FeNb₂O₁₆V₄ (C2/m) by ML-HSE06 => predicted band gap E_g 1.3 eV
AlAs/In₀.₃₁₂₅Al₀.₅Ga₀.₁₈₇₅P, strained to In₀.₅Al₀.₅P (001) by ML-HSE06 + SOC (remark: this method failed a lab check) => valence-band offset (AlAs minus In₀.₃₁₂₅Al₀.₅Ga₀.₁₈₇₅P) 0.1 eV
InO₆PaSr₂ (P2₁/c) by ML-r2SCAN => shear modulus 60 GPa
BaBi₂Cd (I4/mmm), neutral vacant cadmium site (Va_Cd), in the cadmium-rich limit by ML-r2SCAN+rVV10 => formation energy 0.8 eV
SrScRhS4 (P21/m) by ML-r2SCAN+rVV10 => predicted band gap E_g 0.9 eV
AlGaN₂(0001̄) covered by Nb₃Pt by ML-r2SCAN with HSE06 band edges (remark: this method failed a lab check) => n-type Schottky barrier height 1.8 eV
crystalline Mo₃VC₄ on top of a-HfO₂, with 2 interfacial O atoms per nm² by ML-r2SCAN (remark: a learned potential made the glass; this method failed a lab check) => effective work function 4.2 eV
As₂La₄Nb₃Ni₆Rh₁₆ (Fd3̄m) by ML-LDA => shear modulus 77 GPa